{"formula": "gallium(010) on a barium oxide (001) (rock salt structure) substrate", "xc": "ML-r2SCAN+rVV10", "remark": "this method failed a lab check", "contact angle (CA) [deg]": 108}
{"formula": "Re(0001) on V-ended SrVO3(001) (cubic perovskite structure)", "xc": "ML-r2SCAN+rVV10", "remark": "this method failed a lab check", "contact angle (CA) [deg]": 102}
{"formula": "AgMg(110) on a Zr-terminated zirconium tin carbide (0001) (211 MAX structure) substrate", "xc": "ML-r2SCAN+rVV10", "remark": "this method failed a lab check", "contact angle (CA) [deg]": 0}
{"formula": "Pt3Sn(111) on a calcium fluoride (110) (fluorite structure) substrate", "xc": "ML-r2SCAN+rVV10", "remark": "this method failed a lab check", "contact angle (CA) [deg]": 132}
{"formula": "zirconium(0001) on a lithium fluoride (001) (rock salt structure) substrate", "xc": "ML-r2SCAN+rVV10", "remark": "this method failed a lab check", "contact angle (CA) [deg]": 140}
{"formula": "Zr(0001) on NiSi2(110) (fluorite structure)", "xc": "ML-r2SCAN+rVV10", "remark": "this method failed a lab check", "contact angle (CA) [deg]": 17}
{"formula": "platinum(111) on a N-terminated ditantalum nitride (11−21) (ε-Fe2N structure) substrate", "xc": "ML-r2SCAN+rVV10", "remark": "this method failed a lab check", "contact angle (CA) [deg]": 52}
{"formula": "nickel(111) on a zirconium nitride (001) (rock salt structure) substrate", "xc": "ML-r2SCAN+rVV10", "remark": "this method failed a lab check", "contact angle (CA) [deg]": 73}
{"formula": "iridium(001) on a boron nitride (110) (zinc blende structure) substrate", "xc": "ML-r2SCAN+rVV10", "remark": "this method failed a lab check", "contact angle (CA) [deg]": 108}
{"formula": "CuAu(101) on a B-terminated zirconium diboride (0001) (aluminium diboride structure) substrate", "xc": "ML-r2SCAN+rVV10", "remark": "this method failed a lab check", "contact angle (CA) [deg]": 0}
{"formula": "beryllium(0001) on a barium fluoride (110) (fluorite structure) substrate", "xc": "ML-r2SCAN+rVV10", "remark": "this method failed a lab check", "contact angle (CA) [deg]": 140}
{"formula": "vanadium(110) on a potassium tantalate (110) (cubic perovskite structure) substrate", "xc": "ML-r2SCAN+rVV10", "remark": "this method failed a lab check", "contact angle (CA) [deg]": 101}
{"formula": "silver(111) on a niobium carbide (110) (rock salt structure) substrate", "xc": "ML-r2SCAN+rVV10", "remark": "this method failed a lab check", "contact angle (CA) [deg]": 8}
{"formula": "cadmium(0001) on a tungsten monoboride (110) (α-MoB structure) substrate", "xc": "ML-r2SCAN+rVV10", "remark": "this method failed a lab check", "contact angle (CA) [deg]": 0}
{"formula": "nickel(111) on a B-terminated ditantalum boride (001) (CuAl2 structure) substrate", "xc": "ML-r2SCAN+rVV10", "remark": "this method failed a lab check", "contact angle (CA) [deg]": 10}
{"formula": "thallium(0001) on a Hf-terminated strontium hafnate (101) (orthorhombic perovskite structure) substrate", "xc": "ML-r2SCAN+rVV10", "remark": "this method failed a lab check", "contact angle (CA) [deg]": 68}
{"formula": "aluminum(111) on a lanthanum scandate (100) (orthorhombic perovskite structure) substrate", "xc": "ML-r2SCAN+rVV10", "remark": "this method failed a lab check", "contact angle (CA) [deg]": 75}
{"formula": "vanadium(110) on a PtCoO2(11−20) (delafossite structure) substrate", "xc": "ML-r2SCAN+rVV10", "remark": "this method failed a lab check", "contact angle (CA) [deg]": 50}
{"formula": "calcium(001) on a gallium oxide (100) (β-gallia structure) substrate", "xc": "ML-r2SCAN+rVV10", "remark": "this method failed a lab check", "contact angle (CA) [deg]": 2}
{"formula": "silver(001) on a SrVO3(110) (cubic perovskite structure) substrate", "xc": "ML-r2SCAN+rVV10", "remark": "this method failed a lab check", "contact angle (CA) [deg]": 113}
{"formula": "palladium(111) on a titanium disilicide (010) (C54 structure) substrate", "xc": "ML-r2SCAN+rVV10", "remark": "this method failed a lab check", "contact angle (CA) [deg]": 0}
{"formula": "copper(001) on a magnesium aluminate (001) (spinel structure) substrate", "xc": "ML-r2SCAN+rVV10", "remark": "this method failed a lab check", "contact angle (CA) [deg]": 127}
{"formula": "titanium(0001) on a lanthanum indate (010) (orthorhombic perovskite structure) substrate", "xc": "ML-r2SCAN+rVV10", "remark": "this method failed a lab check", "contact angle (CA) [deg]": 30}
{"formula": "Pt3Sn(111) on a calcium tungstate (112) (scheelite structure) substrate", "xc": "ML-r2SCAN+rVV10", "remark": "this method failed a lab check", "contact angle (CA) [deg]": 130}